Neural-network predictions for known or invented materials (not first-principles results).

1. AlInAs2(100) (P-4m2) [zincblende (110)] on KSmSe2(10-11) (R-3m): ML-r2SCAN+rVV10 (remark: this method failed a lab check) work of separation (WoS) 0.46 J m⁻²
2. ZnS(0001)A (P6_3mc) [4H polytype] on LaZn(111) (Pm-3m): ML-r2SCAN+rVV10 (remark: this method failed a lab check) work of separation (WoS) 2.28 J m⁻²
3. RuAl(100) (Pm-3m) on La2Sn2O7(100) (Fd-3m): ML-r2SCAN+rVV10 (remark: this method failed a lab check) work of separation (WoS) 2.34 J m⁻²
4. Fd-3m TiW(111) [bcc (111)] on I4/mmm WSi2(110): ML-r2SCAN+rVV10 (remark: this method failed a lab check) work of separation (WoS) 4.64 J m⁻²
5. Na(110) (Im-3m) on TiTe2(0001) (P-3m1): ML-r2SCAN+rVV10 (remark: this method failed a lab check) work of separation (WoS) 0.98 J m⁻²
6. Pm-3m RbAu(110) on Fm-3m Rb2O(110): ML-r2SCAN+rVV10 (remark: this method failed a lab check) work of separation (WoS) 0.53 J m⁻²
7. MoS2(0001) (P6_3/mmc) on Ru(10-10) (P6_3/mmc), lattice match 3: ML-r2SCAN+rVV10 (remark: this method failed a lab check) work of separation (WoS) 1.72 J m⁻²
8. TiS3(001) (P2_1/m) on GaSb(110) (F-43m): ML-r2SCAN+rVV10 (remark: this method failed a lab check) work of separation (WoS) 0.24 J m⁻²
9. Cmc21 Bi2SiO5(100) on Fd-3m CoAl2O4(110): ML-r2SCAN+rVV10 (remark: this method failed a lab check) work of separation (WoS) 2.42 J m⁻²
10. KMgF3(100) (Pm-3m) on CoCr2O4(100) (Fd-3m): ML-r2SCAN+rVV10 (remark: this method failed a lab check) work of separation (WoS) 1.26 J m⁻²
11. Al(100) (Fm-3m) on Ni3C(10-14) (R-3c), lattice match 2: ML-r2SCAN+rVV10 (remark: this method failed a lab check) work of separation (WoS) 4.38 J m⁻²
12. P-6m2 ZrTe(10-11) on I41/amd Sn(100), fit 3: ML-r2SCAN+rVV10 (remark: this method failed a lab check) work of separation (WoS) 1.79 J m⁻²